Crystal & Symmetry & System & Functional & Remark & Result \\
\hline
YBi3Cr2O12 & C2/c & - & ML-DFT-r2SCAN & - & m$_{e}$* 3.5 m₀ \\
Ho$_{5}$CrSiPt$_{3}$S$_{10}$ & P$\bar{4}$3m & - & ML-DFT-PBEsol & 4f levels left out & predicted band gap E$_{g}$ 0.00 eV \\
CoTaW$_{6}$Se$_{16}$ & Amm2 & - & ML-DFT-HSE06 & - & predicted band gap E$_{g}$ 0.18 eV \\
NaNiCoO$_{4}$ & C2/m & - & ML-DFT-HSE06 & - & predicted band gap E$_{g}$ 2.58 eV \\
In$_{0.8125}$Ga$_{0.1875}$As$_{0.875}$Sb$_{0.125}$/In$_{0.4375}$Al$_{0.5625}$As$_{0.625}$Sb$_{0.375}$ heterostructure grown on GaSb(001) & - & - & ML-HSE06 with spin–orbit coupling & this method failed a lab check & electron barrier from In$_{0.8125}$Ga$_{0.1875}$As$_{0.875}$Sb$_{0.125}$ into In$_{0.4375}$Al$_{0.5625}$As$_{0.625}$Sb$_{0.375}$ 0.82 eV \\
Sb$_{2}$OTe$_{2}$(100) surface & C2/m & - & ML-r2SCAN+D4 & - & specific surface energy 0.16 J/m2 \\
BaOsIrP$_{2}$(001) surface & I$\bar{4}$m2 & - & ML-DFT-r2SCAN & - & WF 1.44 eV \\
Ba$_{5}$AlTi$_{3}$NbSi$_{5}$S$_{25}$ & P$\bar{1}$ & - & ML-DFT-HSE06 & - & predicted band gap E$_{g}$ 1.79 eV \\
InGaSb$_{2}$(100) [zincblende (110)] on a tetragonal BaTiO$_{3}$(100) substrate & - & - & ML-r2SCAN+rVV10 with HSE06 band edges & - & hole barrier from InGaSb$_{2}$ into BaTiO$_{3}$ 3.04 eV \\
Tl(0001)/C-ended MoC(0001) & - & - & ML-r2SCAN+rVV10 & this method failed a lab check & work of interfacial separation per unit area 2.09 J/m2 \\
RbBeLu$_{4}$S$_{8}$ & Cm & $\mathrm{V_{Rb}}^{0}$, Rb-rich & ML-DFT-r2SCAN & - & formation energy 4.25 eV \\
Ir3Si4 & Pnma & - & ML-DFT-r2SCAN & - & bulk modulus K 218 GPa \\
a-Si$_{0.41}$Ge$_{0.32}$Y$_{0.27}$O$_{1.86}$ & - & - & ML-r2SCAN+rVV10 & a learned potential made the glass & formation energy relative to the pure elements -2.78 eV per atom \\
a-Ga$_{0.12}$Ge$_{0.1}$S$_{0.78}$ & - & - & ML-r2SCAN+D3 & a learned potential made the glass & energy of formation (E$_{form}$) -0.20 eV per atom \\
Bi2GaZrVO9 & Cm & (010) surface & an ML model of the study of adsorption in HSE06+D4 (starting from r2SCAN's structures) & - & energy of adsorption of H$_{2}$O from the D4-corrected HSE06 hybrid functional -1.15 eV \\
P21/m ZrTe3(001) on Pmn21 Cu2HgSiSe4(010) & - & - & ML-r2SCAN+rVV10 with HSE06 band edges & this method failed a lab check & n-type barrier height 0.45 eV \\